Surrogate-model predictions

[ML-r²SCAN+rVV10] Fm-3m ScS(100) grown on R-3m PdCoO2(01-15): work of separation = 3.19 J/m²
[ML-r²SCAN+rVV10] TiN(001)/Pb-terminated tetragonal perovskite-structured PbTiO3(100) (remark: this method failed a lab check: a work of adhesion's change between two substrates): work of separation = 0.66 J/m²
[ML-r²SCAN+rVV10] I4/mcm CuAl2(110) grown on I-43d Y2C3(110): work of separation = 2.2 J/m²
[ML-r²SCAN+rVV10] Pm-3m MgAu(100) on P-3m1 MgBe2N2(10-11) (remark: this method failed a lab check: work of separation): work of separation = 0.84 J/m²
[ML-r²SCAN+rVV10] Cmcm ZrSi(111) on P-3m1 HfSe2(0001) (remark: this method failed a lab check: work of separation): work of separation = 0.68 J/m²
[ML-r²SCAN+rVV10] C2/m MnPS3(001) grown on P-3m1 Ba5Nb4O15(0001): work of separation = 0.38 J/m²
[ML-r²SCAN+rVV10] Pnma Sb2Se3(100) grown on Fddd Ag2SO4(011): work of separation = 0.47 J/m²
[ML-r²SCAN+rVV10] Fm-3m Al(100) grown on F-43m CuI(111)B (remark: this method failed a lab check: work of separation): work of separation = 0.59 J/m²
[ML-r²SCAN+rVV10] Pm-3m YMg(100) grown on Pm-3m HfIr3(100): work of separation = 4.88 J/m²
[ML-r²SCAN+rVV10] Pm-3n Nb3Au(100) grown on Fm-3m Pt(111): work of separation = 5.14 J/m²
[ML-r²SCAN+rVV10] I4/mcm CoSn2(100) on Fd-3m ZrW2(111): work of separation = 3.73 J/m²
[ML-r²SCAN+rVV10] Fm-3m ScB12(111) grown on Im-3m Cs(110): work of separation = 1.49 J/m²
[ML-r²SCAN+rVV10] I41/amd BaCu2O2(112) grown on Fm-3m NaBr(100): work of separation = 0.47 J/m²
[ML-r²SCAN+rVV10] P3121 GeO2(10-10) grown on P63/mmc K3P(0001): work of separation = 1.54 J/m²
[ML-r²SCAN+rVV10] Pnma LaInO3(100) grown on Pnnm RuSb2(010): work of separation = 1.01 J/m²
[ML-r²SCAN+rVV10] Ag(001)/MnP-structured NiSi(111) (remark: this method has passed no lab check, and failed one on pairs that react): work of separation = 2.18 J/m²
[ML-r²SCAN+rVV10] P63/mmc NiAs(10-10) grown on Fm-3m BaSe(100) (remark: this method failed a lab check: work of separation): work of separation = 0.49 J/m²
[ML-r²SCAN+rVV10] Pnma TiSi(110) grown on P2/c InNbO4(110) (remark: this method failed a lab check: work of separation): work of separation = 1.64 J/m²
[ML-r²SCAN+rVV10] P21/c MoO2(010) grown on P6/mmm LaCu2(0001): work of separation = 2.61 J/m²
[ML-r²SCAN+rVV10] Fd-3m LiGa(110) grown on P63/mmc Co(0001): work of separation = 2.89 J/m²
[ML-r²SCAN+rVV10] Pa-3 PdAs2(111) grown on R-3m Sb(01-15): work of separation = 1.29 J/m²
[ML-r²SCAN+rVV10] Pm-3m ScPd3(111) grown on Fm-3m Pt(100): work of separation = 4.08 J/m²
[ML-r²SCAN+rVV10] Fm-3m Ir2P(100) on Fm-3m NbC(100): work of separation = 3.99 J/m²
[ML-r²SCAN+rVV10] P63/mmc Ta3AlC2(0001) on P42/mnm IrO2(110): work of separation = 4.86 J/m²
[ML-r²SCAN+rVV10] P21/m TaS3(10-1) grown on Pnma NiGe(101): work of separation = 0.83 J/m²
[ML-r²SCAN+rVV10] Pm-3m ScRh3(110) grown on F-43m GaAs(100) (remark: this method failed a lab check: work of separation): work of separation = 3.47 J/m²
[ML-r²SCAN+rVV10] Pm-3m LaSn3(100) grown on I4/mmm Ca4P2O(001) (remark: this method failed a lab check: work of separation): work of separation = 0.95 J/m²
[ML-r²SCAN+rVV10] P-3m1 Ta2C(0001) grown on Cmcm KCuO2(010) (remark: this method failed a lab check: work of separation): work of separation = 0.37 J/m²
[ML-r²SCAN+rVV10] Pnnm FeAs2(010) on P312 SrGeTeO6(11-20): work of separation = 1.55 J/m²
[ML-r²SCAN+rVV10] P63/mmc Ho(10-10) grown on Fd-3m LaNi2(100): work of separation = 2.75 J/m²
[ML-r²SCAN+rVV10] I-42d CuPN2(101) grown on I-42m Cu2HgSiTe4(110): work of separation = 1.04 J/m²
[ML-r²SCAN+rVV10] Pbcn FeAl3Si2(100) on Pnnm CuSe2(101): work of separation = 1.55 J/m²